Machine-learning estimates, not calculations

surrogate r²SCAN+rVV10 run on I41/amd YVO4(110)/F-43m BN(110) finished: W_sep = 1.3 J/m^2
surrogate r²SCAN+rVV10 run on Fm-3m PbSe(100)/I-42d CuPN2(101) finished: W_sep = 1.5 J/m^2
surrogate r²SCAN+rVV10 run on P6/mmm ThNi2(0001)/Pm-3m PrMg(111) finished: W_sep = 3.1 J/m^2
surrogate r²SCAN+rVV10 run on P4/mcc NbTe4(100)/Fm-3m CoO(100) (remark: this method failed a lab check: work of separation) finished: W_sep = 0.7 J/m^2
surrogate r²SCAN+rVV10 run on interface between Mg(0001) and Sr-terminated SrZrO3(010) (remark: this method failed a lab check: a work of adhesion's change between two substrates) finished: W_sep = 0.7 J/m^2
surrogate r²SCAN+rVV10 run on Fm-3m CoSi2(110)/P6/mmm LaZn5(0001) finished: W_sep = 2.7 J/m^2
surrogate r²SCAN+rVV10 run on Pnnm NiSb2(010)/I4/mcm V5Si3(110) finished: W_sep = 2.7 J/m^2
surrogate r²SCAN+rVV10 run on interface between Au(111) and Pb-terminated PbTiO3(100) (remark: this method failed a lab check: a work of adhesion's change between two substrates) finished: W_sep = 0.7 J/m^2